# Values estimated by a neural network for real and hypothetical materials (not simulated directly)

We ran ML-r2SCAN on BaZn3Au [I4mm] and found that its plasma energy is 4.70 eV. When Ba2Rh5Ga5 [Amm2, No. 38] is calculated with ML-r2SCAN, the plasma energy is 2.74 eV. We ran ML-r2SCAN, from the Fermi surface on Ca2YNiRu2Pt11 [C2/m, No. 12] and found that its ⟨ωp⟩ is 3.13 eV. We ran ML-r2SCAN on Pd5Pt6Ga [Immm, No. 71] and found that its plasma energy is 4.50 eV. We ran ML-r2SCAN on Ba2InSn8 [P-1, No. 2] and found that its plasma energy is 3.40 eV. We ran ML-r2SCAN on Ba2CaZn3 [Cmmm, No. 65] and found that its plasma energy is 3.99 eV. We ran ML-r2SCAN on Sc5Mg4Sr [P4/mmm, No. 123] and found that its plasma energy is 2.83 eV. We ran ML-r2SCAN on Nb2FeGa3 [P6_3/mmc, No. 194] and found that its plasma energy is 2.09 eV. We ran ML-r2SCAN, from the Fermi surface on Sc4CoNi4Ge11Pd [Cm, No. 8] and found that its ⟨ωp⟩ is 3.65 eV. We ran ML-r2SCAN+U on CaV3Cr4O12 [Im-3, No. 204] and found that its plasma energy is 0.93 eV. We ran ML-r2SCAN+rVV10 on Ba2Sc6OsRu [P3m1, No. 156] and found that its plasma energy is 1.90 eV. When LaTiN2 [R-3, No. 148] is calculated with ML-r2SCAN, the unscreened plasma frequency ωp from the r²SCAN functional is 3.07 eV. When MoCrBe4 [P-3m1, No. 164] is calculated with ML-r2SCAN, the plasma energy is 2.11 eV. When Mg2Ag2Al [Immm] is calculated with ML-r2SCAN, the plasma energy is 6.76 eV. We ran ML-r2SCAN on Nb3PPd [Cmcm, No. 63] and found that its plasma energy is 3.06 eV. When Ba2Sc5GaHgPt5 [I-4m2, No. 119] is calculated with ML-r2SCAN, the plasma energy is 2.61 eV. When Mg2Sc3NiTe6 [P4/mmm, No. 123] is calculated with ML-r2SCAN+rVV10, the plasma energy is 2.08 eV. When La6MgZnIn [P4/mmm, No. 123] is calculated with ML-r2SCAN, the plasma energy is 2.96 eV. When LaAl [Pm-3m, No. 221] is calculated with ML-r2SCAN, the plasma energy is 3.23 eV. When Y2Pt3Al4Ge [P-4m2, No. 115] is calculated with ML-r2SCAN, the plasma energy is 4.64 eV. We ran ML-r2SCAN+rVV10 on Ca8IrPt3 [R-3m, No. 166] and found that its plasma energy is 2.83 eV. We ran ML-r2SCAN on YLu3Zr2In9Ge6 [Imma, No. 74] and found that its plasma energy is 3.46 eV. We ran ML-r2SCAN on LaNi5Au7 [Imm2, No. 44] and found that its plasma energy is 3.25 eV. When Ta3Zn2 [I4/mmm, No. 139] is calculated with ML-r2SCAN, the plasma energy is 4.96 eV. We ran ML-r2SCAN on Sc2CoIr9 [P4/mmm] and found that its plasma energy is 4.07 eV. When LaAgAs2 [P4/nmm] is calculated with ML-r2SCAN, the plasma energy is 4.66 eV. When SrZn4Pd5 [P4/mmm, No. 123] is calculated with ML-r2SCAN, the plasma energy is 5.20 eV. We ran ML-r2SCAN on triiron aluminide [Pm-3m, No. 221] and found that its plasma energy is 4.50 eV. We ran ML-r2SCAN on Zr3In8Zn [P3m1, No. 156] and found that its plasma energy is 3.08 eV. We ran ML-r2SCAN on Y6Pd2Al [Immm] and found that its plasma energy is 1.56 eV. We ran ML-r2SCAN on Mg7Au2Ga [P3m1, No. 156] and found that its plasma energy is 5.29 eV. When ordered CdSn0.5Ge0.5Ir2 [R3m, No. 160] is calculated with ML-r2SCAN, the plasma energy is 5.11 eV.